Formula & Space group & Case & Method & Remark & Result \\
\hline
V$_2$Ca$_2$O$_7$ & No. 12 & molybdenum on the vanadium site & ML-DFT-HSE06 & further charges may be stable & transition level above valence band (+1/0) 3.71 eV \\
Ag$_3$Sn(001) on ScPt$_3$(100), lattice match 2 & - & - & ML-r²SCAN+rVV10 & this method failed a lab check & work of separation 3.03 J/m² \\
ReK$_3$H$_6$ & No. 225 & - & ML-DFT-r2SCAN & - & electron effective mass 1.82 m_e \\
Ta$_2$La$_3$N$_5$O$_2$ & No. 13 & - & ML-DFT-HSE06 & - & electronic permittivity 7.47 \\
I-43d Y2C3(100) on F-43m CuI(100) & - & - & ML-r²SCAN+rVV10 & this method failed a lab check & work of separation 1.42 J/m² \\
amorphous Al70B21Si9 oxynitride with 50% N & - & - & ML-r²SCAN with HSE06's shift & a learned potential made the glass; this method failed a lab check & predicted Tauc gap 4.74 eV \\
a-Bi$_2$O$_3$-B$_2$O$_3$ (30 mol% B$_2$O$_3$, balance Bi$_2$O$_3$) & - & - & ML-r²SCAN+rVV10 & a learned potential made the glass & Young's modulus 45.2 GPa \\
a-B$_2$O$_3$-Na$_2$O-SrO-GeO$_2$ (molar ratio 30.9:16.2:32.4:20.6) & - & - & ML-r²SCAN with HSE06's shift & a learned potential made the glass; this method failed a lab check & predicted Tauc gap 5.44 eV \\
SbAlSe & No. 12 & (100) slab & ML-r²SCAN+rVV10 & - & ionization potential 5.15 eV \\
SrCuO3 & P21/c & - & ML-r²SCAN, quasi-harmonic to first order & - & mean linear thermal expansion at 300 K by r2SCAN 11.8 10⁻⁶/K \\
a-BaO-Ta$_2$O$_5$ (molar ratio 78.8:21.2) & - & - & ML-r²SCAN+rVV10 & a learned potential made the glass & density 6.25 g/cm³ \\
Pd$_{18}$Cr$_5$Ti$_{10}$Mg$_2$N & No. 71 & - & ML-DFT-r2SCAN & - & plasma frequency 2.01 eV \\
InAs0.125P0.875/In0.5Ga0.5As on InP(110) & - & - & ML-HSE06 + SOC & this method failed a lab check & hole barrier from the first layer into the second -0.36 eV \\
SrMg$_2$Bi$_2$(0001)/Pb$_2$ZrTiO$_6$(110) [perovskite (100)] stack & - & - & ML-r²SCAN+rVV10 with HSE06 band edges & - & valence offset (film less substrate) 3.48 eV \\
Sn$_2$BeMgAs$_4$ & No. 82 & antimony on the tin site & ML-DFT-HSE06 & further charges may be stable & transition level above valence band (+1/0) 1.14 eV \\
Tl2MgCl8 & C2/m & (001) surface & ML-r²SCAN+rVV10 & - & ionization potential 8.38 eV \\
InCuPd$_2$ & No. 123 & - & ML-DFT-r2SCAN & - & plasma frequency 5.14 eV \\
Mg2MnO2(BO3) & Pbam & - & ML-r²SCAN+U and HSE06 & - & static dielectric constant 9.0 \\
Tl$_2$K$_4$S$_5$ & No. 2 & - & ML-r²SCAN and r²SCAN+rVV10 & - & electronic permittivity 4.27 \\
CoAl/AlN(0001) interface & - & - & ML-DFT-r2SCAN & - & interface energy 2.24 J/m² \\
defect chalcopyrite Al$_2$HgS$_4$ & - & sulfur-site vacancy, at the defect's most favorable μ limit & ML-r²SCAN+rVV10 with HSE06 band edges & further charges may be stable & formation energy with Fermi level in mid gap 2.00 eV \\
CuBeSe2 & I-42d & - & ML-DFT-r2SCAN & - & bulk modulus 76 GPa \\
AuYGeTe$_3$ & No. 11 & - & ML-DFT-HSE06 & - & predicted band gap 0.78 eV \\
Ir$_3$Fe$_8$GaC$_4$ & No. 164 & - & ML-DFT-r2SCAN & - & mean linear thermal expansion at 300 K 9.3 ppm/K \\